Approximate values from a learned model for known or invented materials.

- BiRbK2 in Cc, no. 9: ML-r2SCAN+rVV10 and r2SCAN hole polaron mass 3.61 m_e
- MoTaNaO6 in P-31c, no. 163: ML-DFT (r2SCAN) hole polaron mass 9.5 m_e
- ScTeSe in C2/m: ML-r2SCAN+rVV10 and r2SCAN hole polaron mass 0.40 m_e
- LaRhSe in P213: ML-DFT (r2SCAN) hole polaron mass 0.84 m_e
- B5C2 in P2_1/c, no. 14: ML-DFT (r2SCAN) hole polaron mass 0.82 m_e
- BaGe6N8 in Imm2: ML-DFT (r2SCAN) hole polaron mass 4.2 m_e
- TiDy2O5 in Pnma, no. 62: ML-DFT (r2SCAN) hole polaron mass 8.0 m_e
- La2Sr2O5 in C2/c, no. 15: ML-DFT (r2SCAN) hole polaron mass 6.8 m_e
- Sr2Se3S in P1, no. 1: ML-r2SCAN+rVV10 and r2SCAN hole polaron mass 1.61 m_e
- Ca8Ba16Te21S3 in P-1, no. 2: ML-r2SCAN+rVV10 and r2SCAN hole polaron mass 1.57 m_e
- Sr2SiTe2O2 in P2_1/m, no. 11: ML-r2SCAN+rVV10 and r2SCAN hole polaron mass 0.88 m_e
- Li8Ti7Sb8WO41 in Pnma, no. 62: ML-DFT (r2SCAN) hole polaron mass 9.5 m_e
- Zn6Ge3Se2S12 in C2/c, no. 15: ML-DFT (r2SCAN) hole polaron mass 2.68 m_e
- NdKSb6Te2Se9 in Pm, no. 6: ML-r2SCAN+rVV10 and r2SCAN hole polaron mass 0.52 m_e
- YCuP2S6 in P21: ML-r2SCAN+rVV10 and r2SCAN hole polaron mass 2.38 m_e
- NbCu3OS3 in Cm, no. 8: ML-DFT (r2SCAN) hole polaron mass 1.36 m_e